Estimates, from a fitted model

Table. ML-estimated band gap energy [electronvolts].
Nd₂Ir₀.₅Ru₁.₅O₇ [#227]: 0.34
Ru₀.₁Zr₀.₉O₂: 2.75
Ni0.2Mg0.8O: 4.50
AgSb(PS₃)₂: 1.99
Ni2O4Te0.99Se0.01 [P213]: 3.07
CsSnSb [#186]: 0.54
ZnSe₀.₂₈S₀.₇₂: 3.21
Ge₄H₁₀O₁₃: 5.71
SiGe5H6O2: 2.64
Al₅Cd₂GaTe₈Se₃: 2.24
Ba₀.₀₁Ca₀.₉₉Al₂S₄: 4.77
SnH₅CI₂.₆₅Br₀.₃₅N₂: 1.64
Ca3Mg2P2N4: 1.83
Ba2SnTe4: 0.96
NaLiGe₂H₄O₇: 5.45
BaNaF₃: 10.09
Na₆HgTe₄: 1.80
NaB₅Sr₀.₁Pb₀.₉O₉: 3.47
Be₄O₃: 6.20
Pb₂CI₄Br₄: 2.50
Tl₁.₇₅SiAg₀.₂₅HgS₄: 2.14
C₄H₁₉Cs₁₉Mg₇N₄Se₁₉ [#63]: 2.82
Mg3K2Se4: 3.56
Sr₂ZnTe₃: 2.10